These calculated values have been blurred a little, so none is exact

monoclinic HfO2 (space group P2_1/c, #14), native O interstitial complexed with an interstitial H atom (O_i–H_i); approximate HSE; binding energy Eb for H_i^+ + O_i^+ -> (H_i-O_i)^2+ (isolated defects minus complex): -0.47 eV